Calculated results with some random noise added

## wurtzite AlN (P63mc), complex of a Hf atom occupying an Al site and Zn on the Al site
approximate HSE06 results
defect-pair binding energy for Hf_Al(+1) + Zn_Al(0) → Hf_Al–Zn_Al(+1): 0.16 eV

## β-Ga2O3, nearest-neighbour configuration of the Be-on-Ga substitution and substitutional F on the O site
approximate HSE06 results
equilibrium binding energy at mid-gap: 0.85 eV

## zinc-blende GaSb (F-43m), Be_Ga substitutional defect and the V_Ga defect side by side
approximate HSE06 results
binding energy (positive if they attract) (Be_Ga(-1) + v_Ga(-2) → Be_Ga–v_Ga(-3)): -0.76 eV

## zinc-blende GaAs, nearest-neighbour pair of a single As vacancy and In on the Ga sublattice
approximate HSE06 results
remark: v_As can rearrange into a lower defect
binding energy for all-neutral constituents: 0.53 eV

## alpha-SnO, N occupying one O site next to F occupying one O site
approximate HSE06 results
binding energy (positive if they attract) (Fermi level at the conduction band's bottom): 0.17 eV

## 4H-SiC, C on Si's site next to Ti on Si's site
approximate HSE06 results
binding energy (positive if they attract) (C_Si(0) + Ti_Si(-1) → C_Si–Ti_Si(-1)): 0.4 eV

## monoclinic HfO2, nearest-neighbour pair of substitutional Zr on the Hf site and interstitial F
approximate HSE06 results
remark: the host may rearrange around Zr_Hf–F_i(0); Zr_Hf–F_i can rearrange into a lower defect; the host may rearrange around F_i(0); F_i can rearrange into a lower defect
charge-neutral pair binding energy: 0.25 eV

## wurtzite GaN (P63mc), single Li atom replacing Ga directly beside the F interstitial
approximate HSE06 results
remark: Li_Ga–F_i can rearrange into a lower defect; F_i can rearrange into a lower defect
pair binding energy (Li_Ga(-1) + F_i(0) → Li_Ga–F_i(-1)): 2.12 eV

## silicon, complex of arsenic at a silicon site and a fluorine atom at an interstitial site
approximate HSE06 results
binding energy in the neutral charge state: 1.64 eV

## zinc-blende InP, Be on In's site next to Sn on In's site
approximate HSE06 results
pair binding energy (Be_In(-1) + Sn_In(+1) → Be_In–Sn_In(0)): 0.43 eV

## SiGe, ordered as zinc blende (the real alloy is random), tin in place of one germanium atom beside arsenic replacing a silicon atom
approximate HSE06 results
remark: As_Si–Sn_Ge(+1) can rearrange into a lower defect; Sn_Ge(0) can rearrange into a lower defect
neutral-state association energy: 0.12 eV

## wurtzite ZnO, complex of an Ag atom occupying a Zn site and Ga replacing a Zn atom
approximate HSE06 results
complex binding energy with E_F at mid-gap: 0.46 eV